Neural-network predictions for known or invented materials:

- gallium osmium oxide (Ga3OsO7) in Cmc2_1, Ga–Os antisite pair, charge: 0: ML-r2SCAN ΔE for site exchange of a nearby atom pair 0.92 eV
- TaTiRuCu in Pmmm, Ti and Ru on each other's sites, charge: 0: ML-r2SCAN ΔE for site exchange of a nearby atom pair 0.26 eV
- tantalum silicide (Ta7Si) in P2/m, Ta–Si antisite pair, charge: 0: ML-r2SCAN ΔE for site exchange of a nearby atom pair 0.19 eV
- Ca2Pd5Au12 intermetallic in R-3m, Ca–Au antisite pair, charge: 0: ML-r2SCAN ΔE for site exchange of a nearby atom pair 1.48 eV
- cadmium scandium oxide (CdSc2O4) in Pnma, Sc–Cd antisite pair, charge: 0: ML-r2SCAN ΔE for site exchange of a nearby atom pair 1.20 eV
- manganese sulfide (Mn2S) in P6_3/mmc, Mn–S antisite pair, charge: 0: ML-r2SCAN ΔE for site exchange of a nearby atom pair 3.57 eV
- Zn2Sn2As3Sb in C2, Sn–Zn antisite pair, charge: 0: ML-r2SCAN+rVV10 ΔE for site exchange of a nearby atom pair 0.58 eV
- Cu2BeGeSeS3 in I-4, Be–Cu antisite pair, charge: 0: ML-r2SCAN ΔE for site exchange of a nearby atom pair 0.40 eV
- Sr7Ca3Cu3Si3 in Cm, Cu and Sr on each other's sites, charge: 0: ML-r2SCAN ΔE for site exchange of a nearby atom pair 1.86 eV
- Be6PN3 in Ia-3, P–N antisite pair, charge: 0: ML-r2SCAN ΔE for site exchange of a nearby atom pair 4.39 eV
- Ir5Cd7 intermetallic in I4mm, Ir–Cd antisite pair, charge: 0: ML-r2SCAN ΔE for site exchange of a nearby atom pair 0.44 eV
- lanthanum gallium nitride (La3GaN) in Pm-3m, Ga–La antisite pair, charge: 0: ML-r2SCAN+rVV10 ΔE for site exchange of a nearby atom pair 4.52 eV
- Hf2Mg7TiSN8 in C2/m, Ti–Hf antisite pair, charge: 0: ML-r2SCAN ΔE for site exchange of a nearby atom pair -0.33 eV
- SnSb4O7 in P-3m1, Sn–Sb antisite pair, charge: 0: ML-r2SCAN+rVV10 ΔE for site exchange of a nearby atom pair 1.05 eV
- Cs2Sc2Pa3Ga2Si2O17 in C2/m, Pa and Cs on each other's sites, charge: 0: ML-r2SCAN ΔE for site exchange of a nearby atom pair 4.01 eV
- cadmium palladium oxide (CdPdO3) in R-3, Cd–Pd antisite pair, charge: 0: ML-r2SCAN ΔE for site exchange of a nearby atom pair 2.42 eV